# Properties predicted by machine learning for materials that may not exist

With ML-r2SCAN, we obtain for Ti₄CuLa₂O₁₂ [P1̄, #2] a vib. free energy (1000 K) of -221 meV atom⁻¹.
Calculations on Au₃Pt₁₄Cu₇ [P6/mmm, #191] with ML-r2SCAN yield a vib. free energy (1000 K) of -460 meV atom⁻¹.
With ML-r2SCAN+U, we obtain for MgZr₄P₆O₂₄ [R3̄, #148] a vib. free energy (1000 K) of -155 meV atom⁻¹.
Calculations on CuSb₂La₄F₂₀ [I4̄, #82] with ML-r2SCAN+rVV10 yield a vib. free energy (1000 K) of -329 meV atom⁻¹.